Approximate values from a learned model (not first-principles results):

- amorphous Zr86Ca10B4 oxynitride with 19% N: ML-r²SCAN with HSE06's shift (remark: a learned potential made the glass; this method failed a lab check) predicted E_Tauc 3.71 eV
- amorphous Si80Y13B7 oxide: ML-r²SCAN with HSE06's shift (remark: a learned potential made the glass; this method failed a lab check) predicted E_Tauc 6.79 eV